Surrogate-model predictions

{"compound": "TbZn(100) (Pm-3m) on top of NbGe₂(10-10) (P6₂22)", "method": "ML-r²SCAN+rVV10", "work of separation per unit area [J/m²]": 3.22}
{"compound": "Bi₂Se₃(0001) (R-3m) on top of InAs(111)A (F-43m)", "method": "ML-r²SCAN+rVV10", "work of separation per unit area [J/m²]": 0.58}
{"compound": "TaRu(110) (P4/mmm) on top of SnTe(100) (Fm-3m)", "method": "ML-r²SCAN+rVV10", "remark": "this method failed a lab check: work of separation", "work of separation per unit area [J/m²]": 2.31}
{"compound": "Co(110) (Fm-3m) on top of AgSbF₆(110) (Ia-3)", "method": "ML-r²SCAN+rVV10", "remark": "this method failed a lab check: work of separation", "work of separation per unit area [J/m²]": 1.96}
{"compound": "Pt₃Si(11-1) (C2/m) on top of LaCd(110) (Pm-3m)", "method": "ML-r²SCAN+rVV10", "work of separation per unit area [J/m²]": 3.4}
{"compound": "Ho(10-10) (P6₃/mmc) on top of ZrPtGe(001) (Pnma)", "method": "ML-r²SCAN+rVV10", "work of separation per unit area [J/m²]": 3.68}
{"compound": "LuPd(111) (Pm-3m) on top of Hf(10-10) (P6₃/mmc)", "method": "ML-r²SCAN+rVV10", "work of separation per unit area [J/m²]": 3.13}
{"compound": "Pm-3m TmAu(111) on I41/amd Mo2N(001)", "method": "ML-r²SCAN+rVV10", "work of separation per unit area [J/m²]": 2.91}
{"compound": "P-6m2 NbN(10-12) on P4mm BaTiO3(100)", "method": "ML-r²SCAN+rVV10", "remark": "this method failed a lab check: work of separation", "work of separation per unit area [J/m²]": 3}
{"compound": "CaCd₂P₂(0001) (P-3m1) on top of SrV₂O₆(100) (Pnma)", "method": "ML-r²SCAN+rVV10", "work of separation per unit area [J/m²]": 0.44}
{"compound": "Be(0001) (P6₃/mmc) on top of RuAl(110) (Pm-3m)", "method": "ML-r²SCAN+rVV10", "work of separation per unit area [J/m²]": 4.21}
{"compound": "MoP(10-11) (P-6m2) on top of Ho(10-11) (P6₃/mmc)", "method": "ML-r²SCAN+rVV10", "work of separation per unit area [J/m²]": 3.46}